Machine-learning estimates, not calculations

[estimated HSE06] monoclinic HfO2, Lu occupying one Hf site adjacent to Be on the Hf sublattice (remark: shallow levels aren't counted): transition level above valence band (-1/-3) = 1.87 eV